Machine-learning estimates, not calculations

ML-estimated r2SCAN+rVV10 run on NdHg(110)/Ti₂AlN(0001) stack finished: work of separation per unit area = 2.9 J m⁻²
ML-estimated r2SCAN+rVV10 run on ZnIn₂Se₄(001)/NaCl(100) stack finished: work of separation per unit area = 0.46 J m⁻²
ML-estimated r2SCAN+rVV10 run on Mo₂C(010)/PbSb₂O₆(11-20) stack (remark: this method failed a lab check: work of separation) finished: work of separation per unit area = 3.53 J m⁻²
ML-estimated r2SCAN+rVV10 run on LaPb₃(111)/Ni₂In₃(0001) stack finished: work of separation per unit area = 1.44 J m⁻²
ML-estimated r2SCAN+rVV10 run on Pa-3 PdAs2(110) on P-6m2 MoC(10-10) finished: work of separation per unit area = 2.39 J m⁻²
ML-estimated r2SCAN+rVV10 run on Os(10-10)/Ta₄AlC₃(0001) stack finished: work of separation per unit area = 6.27 J m⁻²
ML-estimated r2SCAN+rVV10 run on Pm-3m TiRe(100) on Pbcm TlF(001) (remark: this method failed a lab check: work of separation) finished: work of separation per unit area = 1.48 J m⁻²
ML-estimated r2SCAN+rVV10 run on film of Rh(001) on N-terminated Ti₃AlN(111) (remark: this method has passed no lab check, and failed one on pairs that react) finished: interface separation energy = 4.65 J m⁻²